formula	symmetry	functional	interband ε2 (1.25 eV)
orthorhombic Al4W3P4	Immm	ML-r2SCAN	12.2
hexagonal V3Th7	P63mc	ML-r2SCAN	61
Al2NiIr2Pt	P-62c	ML-r2SCAN	35.2
Pd6CuMo2	P42/mnm	ML-r2SCAN	48.6